Estimates, from a fitted model

For each compound: ML-estimated total thermal conductivity [W/(m K)]; ML-estimated Debye temperature [K]; ML-estimated formation enthalpy [eV/atom]
Si1.6B0.0004O1.3996: 12.9, 571, -2.1
CuO0.7S0.3: 1.54, 264, -0.67
Zn3P8Ge3As2: 3.20, 361, -0.20
ordered K0.2Rb1.8Te: 1.04, 124, -1.2
Cu3Te4As: 7.4, 214, -0.09
MnGeS3: 2.75, 262, -0.71
CsYTi2O6: 1.93, 454, -3.3
Ag3TaS3.9O0.1: 0.76, 152, -0.54
Zr2Al2Tl4NiS10: 0.70, 217, -1.1
Ca4ErLu3S10: 1.76, 295, -2.3
KSmI4: 0.52, 111, -1.6
Ge0.9In0.1: 14.4, 290, 0.02
Y2Pb2O7 (Fd-3m): 1.76, 409, -2.4
tetragonal ZnNiF4 (I4/mcm): 3.86, 430, -2.4
YbCa2Sb2: 1.79, 224, -1.2
Ag3GeS4: 0.385, 205, -0.28